Estimated by a model fitted to DFT

Formula  Theory  Remark  Interface separation energy [J m-2]
TiSi2-type RuAl<sub>2</sub> (001) covered by bcc Nb (100)  ML-predicted r2SCAN+rVV10  this method failed a lab check: work of separation  3.4